# ML estimates (not calculations)

Q: What does ML-HSE06+D3 give for Ca₅In₄Te₄S₇ (Imm2)?
A: The estimated bandgap is 1.91 eV.